Surrogate-model predictions

| Compound | Method | Remark | Work of separation [J/m2] |
|---|---|---|---|
| R-3m MoB2(10-14) on R-3m SmSI(0001) | ML-r²SCAN+rVV10 | this method failed a lab check: work of separation | 0.4 |
| Pb(111) on top of polar orthorhombic hafnia-structured ZrO2(110) | ML-r²SCAN+rVV10 | this method failed a lab check: a work of adhesion's change between two substrates | 0.6 |
| YPd3(100)/LaYO3(100) junction | ML-r²SCAN+rVV10 | this method failed a lab check: work of separation | 1.5 |
| Zr9S2(001)/BaTe(100) junction | ML-r²SCAN+rVV10 | this method failed a lab check: work of separation | 1.2 |
| I41/amd Sn(100) on P63/mmc ZrNi3(10-11) | ML-r²SCAN+rVV10 | - | 3.4 |
| Cs(100)/Cr3C2(001) junction | ML-r²SCAN+rVV10 | - | 0.7 |
| TaSe3(001)/TiSe(10-10) junction | ML-r²SCAN+rVV10 | - | 0.9 |
| I41md TaP(001) on Fd-3m ZnAl2S4(100) | ML-r²SCAN+rVV10 | this method failed a lab check: work of separation | 2.5 |
| P-6m2 TaN(11-20) on Pm-3m YPt3(111) | ML-r²SCAN+rVV10 | - | 4.3 |
| SiO2(001) [P4_12_12]/SrO(100) junction | ML-r²SCAN+rVV10 | - | 2.6 |
| β-Co(100)/LiTaO3(11-20) junction | ML-r²SCAN+rVV10 | this method failed a lab check: work of separation | 1.6 |
| Li(110) on top of CaCO3(10−14) | ML-r²SCAN+rVV10 | this method failed a lab check: a work of adhesion's change between two substrates | 0.7 |
| Ag3Sn(100)/t-HfO2(101) junction | ML-r²SCAN+rVV10 | this method failed a lab check: work of separation | 0.7 |
| FeAl6(100)/α-W(110) junction | ML-r²SCAN+rVV10 | - | 4.2 |
| Ti(0001)/Ta5Si3(101) junction | ML-r²SCAN+rVV10 | - | 4.8 |
| Pt(001) on BaO(110) (rock salt structure) | ML-r²SCAN+rVV10 | this method failed a lab check: a work of adhesion's change between two substrates | 1.6 |
| P63/mmc Zr3Al3C5(0001) on Fm-3m K2PtCl6(111) | ML-r²SCAN+rVV10 | this method failed a lab check: work of separation | 1.7 |
| P63/mmc C(0001) on P3121 B2O3(01-11) | ML-r²SCAN+rVV10 | this method failed a lab check: work of separation | 0.3 |
| Ni2B(110)/HoTe(100) junction | ML-r²SCAN+rVV10 | - | 2.5 |
| Pnma LaRhO3(100) on Fd-3m ZnAl2O4(110) | ML-r²SCAN+rVV10 | - | 3.3 |
| NiAs(10-10)/Pt2Si(101) junction | ML-r²SCAN+rVV10 | - | 1.7 |
| TiGe2(111)/CaZn2As2(10-11) junction | ML-r²SCAN+rVV10 | this method failed a lab check: work of separation | 0.7 |
| ScPt3(111)/NiMnSb(111) junction | ML-r²SCAN+rVV10 | - | 3.5 |
| Mo5Ge3(100)/TbZn(100) junction | ML-r²SCAN+rVV10 | - | 3.4 |